Rb3POS3 (100) surface (space group Cmc21), from the bulk band edges
functional: ML-r²SCAN
ionization energy: 4.31 eV

nickel chromium sulfide NiCr2S4 (space group C2/m), (100) facet, from the bulk band edges
functional: ML-r²SCAN
ionization energy: 5.69 eV

sodium vanadium chloride NaVCl4 (space group C2/c), (11-2) facet, from the bulk band edges
functional: ML-HSE
ionization energy: 7.74 eV

Mg3Rh2F12 (space group P-421m), (201) surface, from the bulk band edges
functional: ML-r²SCAN
ionization energy: 7.59 eV